Estimates, from a fitted model

# ML-estimated energy gap [electron volts]; ML-estimated Debye temperature [K]; ML-estimated enthalpy of formation from the elements [eV per atom]; ML-estimated melting point T_m [K]; ML-estimated low-frequency dielectric constant
lanthanum tantalum iron oxide La3Ta4FeO16 | 3.06 405 -3.2 1892 33.9
hafnium tantalum nitride HfTaN3 | 1.70 472 -1.5 2453 66
strontium gold selenide Sr3Au2Se9 | 1.30 183 -0.9 1048 15.7
tin bromide SnBr | 1.49 143 -0.61 522 26.1
lithium tantalum oxide Li2Ta4O11 | 4.31 415 -3.0 1843 29.7
Bi13Br6ClO16 | 2.79 181 -1.3 1023 29.9
Gd0.6Y0.4OF | 6.63 412 -4.2 2259 14.2
gadolinium sulfide GdS4 (P4/mbm, tetragonal) | 2.05 265 -1.3 1190 11.9